A fitted model's guesses

We ran an ML model of a dielectric-dependent hybrid with spin–orbit coupling on BiGaO3/K0.5Na0.5Ta0.5Nb0.5O3 on Ba0.5Sr0.5Zr0.75Ti0.25O3(001) (remark: this method failed a lab check) and found that its conduction band offset of K0.5Na0.5Ta0.5Nb0.5O3 with respect to BiGaO3 is -0.24 eV. When Ba0.5Ca0.5TiO3/NaNbO3 on a (001) LaGaO3 substrate is calculated with an ML model of a dielectric-dependent hybrid with spin–orbit coupling (remark: this method failed a lab check), the conduction band offset of NaNbO3 with respect to Ba0.5Ca0.5TiO3 is -0.29 eV. We ran an ML model of a dielectric-dependent hybrid with spin–orbit coupling on Ba0.5Ca0.5SnO3/Na0.5Ag0.5TaO3 on K0.5Na0.5Ta0.25Nb0.75O3(001) (remark: this method failed a lab check) and found that its conduction band offset of Na0.5Ag0.5TaO3 with respect to Ba0.5Ca0.5SnO3 is 0.25 eV. We ran an ML model of a dielectric-dependent hybrid with spin–orbit coupling on β-In0.5Ga1.5O3/β-AlGaO3 on a (−201) β-Al1.25In0.5Ga0.25O3 substrate (remark: this method failed a lab check) and found that its conduction band offset of β-AlGaO3 with respect to β-In0.5Ga1.5O3 is 0.94 eV. When Na0.5Ag0.5SbO3/Ba0.5Sr0.5TiO3 on BaSn0.25Ti0.75O3(001) is calculated with an ML model of a dielectric-dependent hybrid with spin–orbit coupling (remark: this method failed a lab check), the conduction band offset of Ba0.5Sr0.5TiO3 with respect to Na0.5Ag0.5SbO3 is 1.58 eV. When KTa0.75Nb0.25O3/LaInO3 on a (001) BaHf0.75Sn0.25O3 substrate is calculated with an ML model of a dielectric-dependent hybrid with spin–orbit coupling (remark: this method failed a lab check), the conduction band offset of LaInO3 with respect to KTa0.75Nb0.25O3 is 1.43 eV. When NaTaO3/LaAl0.5Sc0.5O3 on a (001) SrZr0.75Ge0.25O3 substrate is calculated with an ML model of a dielectric-dependent hybrid with spin–orbit coupling (remark: this method failed a lab check), the conduction band offset of LaAl0.5Sc0.5O3 with respect to NaTaO3 is 2.20 eV. When SrSnO3/Na0.5Ag0.5SbO3 on a (001) Na0.5Ag0.5SbO3 substrate is calculated with an ML model of a dielectric-dependent hybrid with spin–orbit coupling (remark: this method failed a lab check), the conduction band offset of Na0.5Ag0.5SbO3 with respect to SrSnO3 is -1.99 eV. When PbSnO3/La0.5Bi0.5InO3 on a (001) SrTiO3 substrate is calculated with an ML model of a dielectric-dependent hybrid with spin–orbit coupling (remark: this method failed a lab check), the conduction band offset of La0.5Bi0.5InO3 with respect to PbSnO3 is 1.07 eV. When BiScO3/PbHfO3 on YScTe3(001) is calculated with an ML model of a dielectric-dependent hybrid with spin–orbit coupling (remark: this method failed a lab check), the conduction band offset of PbHfO3 with respect to BiScO3 is -0.19 eV. We ran an ML model of a dielectric-dependent hybrid with spin–orbit coupling on Sr0.5Ca0.5HfO3/Ba0.5Sr0.5Zr0.25Hf0.75O3 on a (001) LaInO3 substrate (remark: this method failed a lab check) and found that its conduction band offset of Ba0.5Sr0.5Zr0.25Hf0.75O3 with respect to Sr0.5Ca0.5HfO3 is -0.52 eV. When PbZr0.5Hf0.5O3/CaHfO3 on SrHfO3(001) is calculated with an ML model of a dielectric-dependent hybrid with spin–orbit coupling (remark: this method failed a lab check), the conduction band offset of CaHfO3 with respect to PbZr0.5Hf0.5O3 is 2.12 eV. We ran an ML model of a dielectric-dependent hybrid with spin–orbit coupling on PbSnO3/LaAlO3 on YSc0.25In0.75O3(001) (remark: this method failed a lab check) and found that its conduction band offset of LaAlO3 with respect to PbSnO3 is 1.67 eV. When NaTaO3/LaGaO3 on a (001) LaAlO3 substrate is calculated with an ML model of a dielectric-dependent hybrid with spin–orbit coupling (remark: this method failed a lab check), the conduction band offset of LaGaO3 with respect to NaTaO3 is 1.57 eV. When β-Al1.5Ga0.5O3/β-Al0.5In0.25Ga1.25O3 on a (−201) β-Ga2O3 substrate is calculated with an ML model of a dielectric-dependent hybrid with spin–orbit coupling (remark: this method failed a lab check), the conduction band offset of β-Al0.5In0.25Ga1.25O3 with respect to β-Al1.5Ga0.5O3 is -0.93 eV. We ran an ML model of a dielectric-dependent hybrid with spin–orbit coupling on β-Al0.5Ga1.5O3/β-In0.5Ga1.5O3 on a (001) β-Ga2O3 substrate (remark: this method failed a lab check) and found that its conduction band offset of β-In0.5Ga1.5O3 with respect to β-Al0.5Ga1.5O3 is -0.72 eV. We ran an ML model of a dielectric-dependent hybrid with spin–orbit coupling on CaZr0.5Hf0.5O3/K0.5Na0.5SbO3 on a (001) CaZr0.75Ti0.25O3 substrate (remark: this method failed a lab check) and found that its conduction band offset of K0.5Na0.5SbO3 with respect to CaZr0.5Hf0.5O3 is -4.04 eV. When SrHf0.5Sn0.5O3/KNbO3 on a (001) KTaO3 substrate is calculated with an ML model of a dielectric-dependent hybrid with spin–orbit coupling (remark: this method failed a lab check), the conduction band offset of KNbO3 with respect to SrHf0.5Sn0.5O3 is -3.37 eV. We ran an ML model of a dielectric-dependent hybrid with spin–orbit coupling on LaAlO3/Ba0.5Sr0.5Ti0.25Ge0.75O3 on a (001) LSAT substrate (remark: this method failed a lab check) and found that its conduction band offset of Ba0.5Sr0.5Ti0.25Ge0.75O3 with respect to LaAlO3 is -1.50 eV. When β-AlIn0.25Ga0.75O3/β-Ga2O3 on a (−201) β-Al0.75Ga1.25O3 substrate is calculated with an ML model of a dielectric-dependent hybrid with spin–orbit coupling (remark: this method failed a lab check), the conduction band offset of β-Ga2O3 with respect to β-AlIn0.25Ga0.75O3 is -0.61 eV. We ran an ML model of a dielectric-dependent hybrid with spin–orbit coupling on LaScO3/KTaO3 on SrHf0.75Ti0.25O3(001) (remark: this method failed a lab check) and found that its conduction band offset of KTaO3 with respect to LaScO3 is -2.48 eV. When K0.5Ag0.5NbO3/SrZr0.25Ti0.75O3 on a (001) KTaO3 substrate is calculated with an ML model of a dielectric-dependent hybrid with spin–orbit coupling (remark: this method failed a lab check), the conduction band offset of SrZr0.25Ti0.75O3 with respect to K0.5Ag0.5NbO3 is 0.61 eV. When SrTiO3/YAl0.5Lu0.5O3 on a (001) Ba0.5Sr0.5TiO3 substrate is calculated with an ML model of a dielectric-dependent hybrid with spin–orbit coupling (remark: this method failed a lab check), the conduction band offset of YAl0.5Lu0.5O3 with respect to SrTiO3 is 3.30 eV. When β-In0.25Ga1.75O3/β-Al1.5In0.5O3 on a (001) β-Al0.75In0.5Ga0.75O3 substrate is calculated with an ML model of a dielectric-dependent hybrid with spin–orbit coupling (remark: this method failed a lab check), the conduction band offset of β-Al1.5In0.5O3 with respect to β-In0.25Ga1.75O3 is 0.94 eV.